Predictions of a model fitted to DFT for materials that may not exist (not first-principles results):

ML-hybrid DFT (HSE06) gives MnPa2S6 [Cmce] a predicted bandgap energy of 1.36 eV.
ML-hybrid DFT (HSE06) predicts that monoclinic Mg4Be2Cu3P6O24 [C2/m] has a predicted bandgap energy of 3.71 eV.
ML-G0W0 with spin-orbit coupling predicts that Zn8Te7S [F-43m] has a predicted bandgap energy of 1.93 eV.
ML-hybrid DFT (HSE06) gives tetragonal palladium indium selenide (Pd2InSe6) [P4_2/mnm] a predicted bandgap energy of 0.00 eV.
ML-evGW0 gives triclinic strontium lithium calcium nitride (Sr2Li3CaN3) [P-1] a predicted bandgap energy of 2.49 eV.
ML-hybrid DFT (HSE06) predicts that monoclinic (C2H10B2)Br2 [C2/m] has a predicted bandgap energy of 6.60 eV.
ML-HSEsol gives monoclinic Cd16Fe7SnSe16S8 [Pm] a predicted bandgap energy of 1.50 eV.
ML-DD-r2SCANH with spin-orbit coupling predicts that LuBi2O4F [P4/mmm] has a predicted bandgap energy of 2.76 eV.
ML-DD-RSH-CAM with spin-orbit coupling gives triclinic Ca21Sc2Zn12Sb12Te16Se2 [P-1] a predicted bandgap energy of 1.09 eV.
ML-hybrid DFT (HSE06) predicts that orthorhombic barium aluminum oxide (Ba2Al2O5) [Pbca] has a predicted bandgap energy of 5.44 eV.
ML-G0W0 with spin-orbit coupling predicts that Pb2ZrTiO6 [R3] has a predicted bandgap energy of 3.98 eV.
ML-hybrid DFT (HSE06) predicts that monoclinic Cs3Li2InS2O10 [P2_1/c] has a predicted bandgap energy of 5.58 eV.